compound & symmetry & functional & result \\
\hline
BeAl2Zn6Ag2S11 & P-1 & ML-r²SCAN & high-frequency dielectric constant ε$_∞$ (r2SCAN) 5.4 \\
Co$_5$Ga & P$\bar{6}$2m & ML-GGA-PBEsol & intrinsic resistivity at 300 K 10 μΩ·cm \\